These calculated values have been blurred a little, so none is exact

## monoclinic HfO2, complex of substitutional Ba on the Hf sublattice and substitutional F on the O sublattice
approximate HSE06 results
remark: the host may rearrange around Ba_Hf–F_O(+1)
(+1/-1) level measured from the valence band maximum: 0.98 eV